| compound | symmetry | functional | result |
|---|---|---|---|
| MgSbSe$_{2}$Br | C2/m, monoclinic | ML-r2SCAN and r2SCAN+rVV10 | ε$_{∞}$ 7.39 |
| MgCd$_{2}$Te$_{3}$ | Cc, monoclinic | ML-r2SCAN and r2SCAN+rVV10 | ε$_{∞}$ 6.42 |
| KInSb$_{3}$ | C2/m, monoclinic | ML-HSE06 | ε$_{∞}$ 11.8 |
| Bi$_{7}$Mo$_{2}$SeCl$_{7}$O$_{15}$ | P$\bar{1}$, triclinic | ML-r²SCAN | electronic part of the relative permittivity at the r²SCAN level 5.26 |
| GaMoO$_{3}$ | R3m, rhombohedral | ML-HSE06 | ε$_{∞}$ 4.56 |
| CaBiO$_{2}$I | Cmcm, orthorhombic | ML-HSE06 | ε$_{∞}$ 4.56 |
| HfNb(VO$_{4}$)$_{3}$ | R3c, rhombohedral | ML-r²SCAN | ε$_{∞}$ 4.13 |
| Ruddlesden–Popper Ba$_{3}$Zr$_{2}$O$_{7}$ | - | ML-r2SCANh | ε$_{∞}$ 4.06 |
| HgAlAsS | Pmm2, orthorhombic | ML-r²SCAN | electronic part of the relative permittivity at the r²SCAN level 8.5 |
| La$_{3}$AsO$_{3}$ | Pa$\bar{3}$, cubic | ML-HSE06 | ε$_{∞}$ 6.47 |
| FeTi2O5 | Cmcm | ML-r2SCAN and HSE06 | ε$_{∞}$ 5.15 |
| MoOAl2Si2N6 | Cc | ML-HSE06 | ε$_{∞}$ 4.89 |
| CaS2 | Pnnm | ML-r²SCAN | ε$_{∞}$ 4.70 |
| YTiSbO$_{6}$ | P$\bar{3}$1c, trigonal | ML-r²SCAN | ε$_{∞}$ 4.27 |
| KAgZrS3 | Cmcm | ML-HSE06, on the structure from r2SCAN | ε$_{∞}$ (HSE06) 6.27 |
| La$_{2}$TiO$_{5}$ | Cmc2$_{1}$, orthorhombic | ML-HSE06 | ε$_{∞}$ 3.82 |
| LaMn$_{2}$O$_{4}$ | C2/c, monoclinic | ML-HSE06 | ε$_{∞}$ 4.79 |
| AgF | P63/mcm | ML-HSE06 | ε$_{∞}$ 3.51 |
| Ca$_{2}$MoO$_{5}$ | Pnma, orthorhombic | ML-r2SCAN+U and HSE06 | ε$_{∞}$ 4.12 |
| FePdF5 | P-1 | ML-r2SCAN and HSE06 | ε$_{∞}$ 2.88 |
| Sr$_{4}$AuAsS$_{2}$ | I4/mmm, tetragonal | ML-r²SCAN | electronic part of the relative permittivity at the r²SCAN level 7.08 |
| Pb(N$_{3}$)Br | Pnma, orthorhombic | ML-r²SCAN | ε$_{∞}$ 4.68 |
| Fe$_{2}$IrNb$_{3}$O$_{12}$ | P$\bar{3}$1m, trigonal | ML-r²SCAN | ε$_{∞}$ 9.2 |
| Mg$_{2}$Cu$_{8}$Hg$_{7}$O$_{10}$ | C2/m, monoclinic | ML-r²SCAN | electronic part of the relative permittivity at the r²SCAN level 8.00 |
| La$_{2}$NdCuAl$_{2}$O$_{9}$ | P2/c, monoclinic | ML-r²SCAN | electronic part of the relative permittivity at the r²SCAN level 6.17 |
| Li$_{3}$Dy$_{4}$AgBr$_{4}$F$_{12}$ | I4$_{1}$/a, tetragonal | ML-r²SCAN | ε$_{∞}$ 2.87 |
| Li$_{5}$AgO$_{3}$ | Cccm, orthorhombic | ML-r²SCAN | electronic part of the relative permittivity at the r²SCAN level 3.73 |
| LiBaCdInSe$_{4}$ | I$\bar{4}$, tetragonal | ML-r²SCAN | electronic part of the relative permittivity at the r²SCAN level 5.77 |
| Mg4TeS3 | Pm-3m | ML-r²SCAN | electronic part of the relative permittivity at the r²SCAN level 5.86 |
| Li$_{4}$Mg$_{3}$Ti$_{12}$Ni$_{3}$O$_{32}$ | C222$_{1}$, orthorhombic | ML-r²SCAN | electronic part of the relative permittivity at the r²SCAN level 4.80 |
| LiCa$_{2}$GaTe$_{4}$ | Pmc2$_{1}$, orthorhombic | ML-r²SCAN | electronic part of the relative permittivity at the r²SCAN level 6.38 |
| Ba2Sr2Gd2Al2Ge3O16 | P212121 | ML-HSE06 | ε$_{∞}$ 3.34 |